The following values are all machine-learning estimates of the named functional's results, rather than calculations or measurements. Some random noise has been added.

Based on ML-predicted HSE06, the attachment energy (one extra neutral interstitial joining a neutral cluster, positive if bound) for a single Mo interstitial attached to the vacancy-dopant cluster Se2V in germanium is estimated at 2.0 eV.
For C substituting for Si sitting between the GdSi2 (ThSi2 type) film and the Si(001) surface (remark: an idealized interface), the ML-predicted r2SCAN interfacial dopant segregation energy is -1.0 eV.
The short answer is that the ML-predicted HSE06 cluster binding energy (isolated neutral vacancy and dopants minus the neutral cluster) for the As2V cluster in Ge (Fd-3m) is about 3.3 eV.
If you need the pairwise binding energy for vanadium substituting for Si and Br occupying one O site side by side in SiO2 (P3221) (remark: all defects neutral), ML-predicted HSE06 gives 1.70 eV.
The relaxed film-substrate work of separation obtained with ML-predicted r2SCAN+rVV10 for an interface holding Zr at a coverage of 0.20 ML between Au(001) and CuAl2-type Ni2B(112) (remark: this method has passed no lab check, and failed one on pairs that react) is 3.07 J/m2.
Turning to the N4V complex in Ge (Fd-3m) with interstitial Nb attached, the ML-predicted HSE06 incremental binding energy (separate cluster and interstitial minus the combined complex, all neutral) amounts to 3.00 eV.
For the relaxed separation energy per unit area of TiAl(101) on tetragonal zirconia-type HfO2(001) with Cr at a coverage of 0.17 ML trapped beneath the film (remark: this method failed a lab check: a work of adhesion's change between two substrates), ML-predicted r2SCAN+rVV10 yields 1.3 J/m².
For the Ge-on-W substitution as a nearest neighbour of the Cl adatom in monolayer WSe2, ML-predicted HSE06 gives the defect-pair binding energy (all species neutral, positive for attraction) as about 0.7 eV.
In this work, the neutral binding energy (referenced to the two isolated neutral defects, positive if pairing is favoured) for the first-neighbour pair formed by an interstitial N atom and an extra Ag atom between lattice sites in In0.5Ga0.5As, with In and Ga in alternate (001) planes (the real alloy is mostly random) at the ML-predicted HSE06 level is about 0.99 eV.
Question: For amorphous Zr0.7La0.3O1.85 on Si(001) with one Au atom in an interstitial position at the interface (remark: an idealized interface; a learned potential made the glass), what is the interface segregation energy in ML-predicted r2SCAN? Answer: -0.9 eV.
For the neutral-state binding energy of the Pt interstitial in the first coordination shell of substitutional Pt in germanium, ML-predicted HSE06 yields 1.52 eV.
